Surrogate-model predictions

We ran ML-estimated HSE06 on Ge on Zn's site next to La on Zn's site in InGaZnO4 in P2/m (an ordered alloy) (remark: shallow levels aren't counted) and found that its (+3/+1) level measured from the valence band maximum is 2.95 eV. We ran ML-estimated HSE06 on C on As's site next to Ca on Al's site in zinc-blende AlAs in F-43m and found that its binding energy when E_F lies at mid-gap is -0.17 eV. When the As_N-F_i complex in Si2N2O in Cmc21 is calculated with surrogate HSE06, the stabilization energy of the pair in As_N(0) + F_i(-3) → As_N–F_i(-3) is 1.34 eV. When a nearest-neighbor pair of La replacing a Ge atom and substitutional C on the O sublattice in argutite (GeO2) is calculated with ML-predicted HSE06 (remark: shallow levels aren't counted), the transition level above valence band (-2/-3) is 3.59 eV. We ran ML-predicted HSE06 on the 1NN complex of Al on the Mg sublattice with substitutional C on the O site in MgO in Fm-3m (remark: shallow levels aren't counted) and found that its +7/+5 ionization level above the VBM is 0.53 eV. We ran surrogate HSE06 on Zn substituting for Ga and Cu at an interstitial site side by side in zinc-blende GaAs in F-43m and found that its equilibrium binding energy at the valence band's top is 0.51 eV. We ran surrogate HSE06 on a nearest-neighbor pair of S replacing an O atom and a Ga_Al substitution in rhombohedral LaAlO3 in R-3c (remark: shallow levels aren't counted) and found that its position of the +2/0 level above the VBM is 1.54 eV. When the C_O-Cl_O pair in rutile TiO2 in P42/mnm is calculated with estimated HSE06, the energy released by the reaction C_O(+6) + Cl_O(+1) → C_O–Cl_O(+7) is 0.05 eV. We ran ML-estimated r2SCAN on the interstitial Ge atom in the +2 charge state in zinc-blende GaSb and found that its kinetic barrier to long-range diffusion is 1.07 eV. We ran ML-estimated HSE06 on a nearest-neighbor pair of As substituting for S and Ag substituting for Zn in zinc-blende ZnS and found that its energy lowering upon pairing, Ag_Zn(-1) + As_S(-1) → Ag_Zn–As_S(-2) is -0.55 eV. When a nearest-neighbor pair of O replacing a N atom and a Mn_Si substitution in β-Si3N4 is calculated with estimated HSE06, the complex binding energy for total charge +2 is -0.54 eV. We ran ML-predicted HSE06 on a complex of an extra H atom between lattice sites and B occupying one C site at nearest-neighbour separation in diamond and found that its energy gain upon B_C(-1) + H_i(-1) → B_C–H_i(-2) is -1.33 eV.